Estimated by a model fitted to DFT

zinc-blende GaP, Ga-site Sb neighboring Ga-site Zn | ML-predicted HSE06 | association energy (Sb_Ga (q = +2) + Zn_Ga (q = -1) -> (Sb_Ga–Zn_Ga) (q = +1), energy cost of separating the pair): 0.69 eV
fluorite-type NiSi2, diffusion of Si-site Cd via Si vacancies | surrogate r2SCAN | migration barrier: 1.92 eV
monoclinic ZrO2 (P21/c), Cl on O's site next to W on Zr's site | ML-HSE06 | association energy (Cl_O (q = +1) + W_Zr (q = +1) -> (Cl_O–W_Zr) (q = +2), energy cost of separating the pair): 0.03 eV
polar orthorhombic HfO2, diffusion of interstitial Fe, net charge 0 | ML-estimated r2SCAN | migration barrier: 1.49 eV
C (Fd-3m), Fe migration by the interstitial mechanism, diamond-cubic, charge +1 | estimated r2SCAN | migration barrier: 0.98 eV
bixbyite In2O3, diffusion of In-site Mn via In vacancies, singly negative | surrogate r2SCAN | migration barrier: 2.57 eV
zircon (ZrSiO4), Si-site Ga neighboring Zr-site Y | surrogate HSE06 (remark: shallow levels aren't counted) | (−/2−) CTL below the CBM: 5.29 eV
anatase TiO2, Ti-site Sc neighboring Ti-site Zn | ML-estimated HSE06 (remark: shallow levels aren't counted) | (−/3−) CTL above the VBM: 1.39 eV
wurtzite ZnO (#186), O-site vacancy neighboring a Be interstitial | ML-HSE06 | association energy (neutral pair from neutral constituents, energy cost of separating the pair): 0.34 eV
ZnSe (F-43m), Be migration by the interstitial mechanism, zinc-blende, charge +2 | ML-predicted r2SCAN | migration barrier: 0.71 eV
ordered Hf0.5Zr0.5O2 (#7), O-site As neighboring a Cr interstitial, an ordered alloy | ML-HSE06 (remark: shallow levels aren't counted) | (5+/3+) CTL below the CBM: 3.83 eV
indium gallium zinc oxide (InGaZnO4) (#10), O-site S neighboring Zn-site Y, an ordered alloy | ML-HSE06 | association energy (neutral pair from neutral constituents, energy cost of separating the pair): -0.06 eV
rutile SnO2 (#136), Sn-site As neighboring Sn-site Zn | surrogate HSE06 | association energy (As_Sn (q = +1) + Zn_Sn (q = -1) -> (As_Sn–Zn_Sn) (q = 0), energy cost of separating the pair): 0.93 eV
cubic Y2O3, Y-site Mo neighboring O-site Te | surrogate HSE06 | association energy (Mo_Y (q = +3) + Te_O (q = +2) -> (Mo_Y–Te_O) (q = +5), energy cost of separating the pair): -0.63 eV
wurtzite GaN (P63mc), Sc on Ga's site next to interstitial Ni | ML-estimated HSE06 (remark: shallow levels aren't counted) | (+/0) CTL above the VBM: 1.86 eV
alpha-Al2O3, O-site I neighboring Al-site In | ML-HSE06 (remark: shallow levels aren't counted) | (2+/+) CTL above the VBM: 0.78 eV
2H-MoS2 (#194), H interstitial neighboring a Na interstitial | estimated HSE06 | association energy (H_i (q = +1) + Na_i (q = +1) -> (H_i–Na_i) (q = +2), energy cost of separating the pair): -0.32 eV
beta-Si3N4, Si-site Ag neighboring Si-site Sr | ML-estimated HSE06 | association energy (EF at the VBM, energy cost of separating the pair): 1.32 eV
wurtzite AlN, Al-site Mn neighboring N-site S | surrogate HSE06 (remark: shallow levels aren't counted) | (2+/+) CTL above the VBM: 0.62 eV
BN (#216), B-site Na neighboring a N-site vacancy | estimated HSE06 (remark: shallow levels aren't counted) | (+/0) CTL below the CBM: 4.27 eV
β-Ga2O3 (C2/m), C on O's site next to La on Ga's site | ML-predicted HSE06 | association energy (neutral pair from neutral constituents, energy cost of separating the pair): -0.42 eV
Si2N2O (Cmc21), B on Si's site next to O on N's site | ML-estimated HSE06 | association energy (neutral pair from neutral constituents, energy cost of separating the pair): 5.95 eV
zinc-blende ZnS, diffusion of interstitial Ge, doubly positive | ML-r2SCAN | migration barrier: 1.01 eV
rhombohedral LaAlO3, diffusion of interstitial Cr, doubly positive | ML-estimated HSE06 | migration barrier: 1.58 eV
2H-WS2, W-site Fe neighboring W-site Li | ML-HSE06 (remark: shallow levels aren't counted) | (0/−) CTL above the VBM: 0.26 eV
diamond cubic Si (#227), H interstitial neighboring a vanadium interstitial | ML-predicted HSE06 | association energy (EF at midgap, energy cost of separating the pair): 1.48 eV
2H-WSe2, W-site Ca neighboring W-site Sn | estimated HSE06 | association energy (Ca_W (q = -1) + Sn_W (q = -1) -> (Ca_W–Sn_W) (q = -2), energy cost of separating the pair): 0.39 eV
alpha-quartz GeO2 (P3121), F on O's site next to interstitial K | surrogate HSE06 | association energy (F_O (q = -1) + K_i (q = +1) -> (F_O–K_i) (q = 0), energy cost of separating the pair): 1.5 eV
wurtzite BeO (P63mc), Li on Be's site next to interstitial Ni | estimated HSE06 | association energy (Li_Be (q = -1) + Ni_i (q = -2) -> (Li_Be–Ni_i) (q = -3), energy cost of separating the pair): -0.69 eV
fluorite-type CaF2, diffusion of interstitial Sn, net charge 0 | ML-estimated HSE06 | migration barrier: 0.77 eV
zinc-blende GaAs, Ga-site Sn neighboring Ga-site Ti | ML-predicted HSE06 | association energy (Sn_Ga (q = +1) + Ti_Ga (q = +1) -> (Sn_Ga–Ti_Ga) (q = +2), energy cost of separating the pair): -0.26 eV
diamond-cubic Ge, substitutional Be atom neighboring a substitutional In atom | ML-estimated HSE06 (remark: shallow levels aren't counted) | (−/2−) CTL below the CBM: 0.51 eV